* NbRh3 on InGaAs2(110): ML-r2SCAN interfacial energy per unit area (γ_int) 0.7 J/m²
* ZrIr₃ on a Si(111) substrate, with segregated As: ML-r2SCAN interfacial energy per unit area (γ_int) -0.2 J/m²